Machine-learning estimates for known or invented materials

ML-r2SCAN meta-GGA run on MoNi4 on top of O-terminated diamond (100) finished: interfacial energy γ = -0.83 J m⁻²
ML-r2SCAN meta-GGA run on Nb2Ru4Zn3 (No. 164) finished: estimated bandgap = 0.00 eV
ML-r2SCAN meta-GGA run on ordered ZnTe0.25Se0.75 (No. 166), (01-18) slab finished: E_vac − E_VBM = 5.15 eV
ML-r2SCAN meta-GGA run on RhPdSb (No. 131), (114) slab finished: specific surface energy = 1.18 J m⁻²